Surrogate-model predictions

formula; functional; remark; work of separation [J/m²]
YMg(111) [Pm-3m]/CrCl₃(0001) [R-3]; estimated r²SCAN+rVV10; this method failed a lab check: work of separation; 0.8
Ir₂Si(100) [Pnma]/NiGe(101) [Pnma]; estimated r²SCAN+rVV10; -; 3.8
Im-3m Fe(100) on P63/mmc PdTe(10-10); estimated r²SCAN+rVV10; -; 2.1
Tl(0001) in contact with baddeleyite-structured ZrO₂(111); estimated r²SCAN+rVV10; this method failed a lab check: a work of adhesion's change between two substrates; 0.5
BaPd(010) [Cmcm]/Hf₂Si(211) [I4/mcm]; estimated r²SCAN+rVV10; -; 1.7
Pt₂Si(100) [I4/mmm]/LaCuOS(101) [P4/nmm]; estimated r²SCAN+rVV10; this method failed a lab check: work of separation; 1.3
PtTe₂(0001) [P-3m1]/ZrO₂(101) [P4₂/nmc]; estimated r²SCAN+rVV10; this method failed a lab check: work of separation; 0.4
PdSi(101) [Pnma]/MgAg(100) [Pm-3m]; estimated r²SCAN+rVV10; -; 2.3